Estimates, from a fitted model

For each compound: ML-estimated enthalpy of formation from the elements [eV/atom]; ML-estimated atomic volume [Å³]; ML-estimated Debye temperature [kelvins]; ML-estimated volume modulus [GPa]
Sc0.4As1.6Se3 [P21/c], -0.47 25.0 191 26
Ca6Zr3Sn2O8, -2.7 16.61 407 100
TbI2, -1.5 35.9 133 21
Be2Gd2O5, -3.5 10.58 500 170
CoSe3, -0.34 18.64 328 80
Ag2In3TlTe5S, -0.37 30.8 148 32
PdY, -0.9 21.6 244 90
RhCo2Ga [Fm-3m], -0.29 12.46 348 200
SrBr2O6, -0.8 16.37 257 32
Sr3InB3S9, -1.3 22.0 272 38
Mg2ZnAs2, -0.60 20.5 326 55
Yb2Ca, -0.08 41.2 137 18
Ho4I2O5, -3.4 19.12 247 62
ZrGe, -0.9 18.64 416 130
TaMgLaSeO8, -2.6 13.37 387 100
Nb2B2.96Mg0.04, -0.78 10.21 801 270
Hg2FeCl4, -0.9 25.9 142 21
HfSCu2, -0.69 14.70 292 130
Eu4AlS [F-43m], -0.9 32.3 181 32
Ag3Se2 [P-421m], -0.11 21.6 160 57
InFIO4, -1.1 14.99 250 36
FH4ClO4, -0.48 10.88 265 13
corundum-type Co2O3, -1.3 8.81 649 240
Bi4Ni9Ba, -0.13 16.94 210 90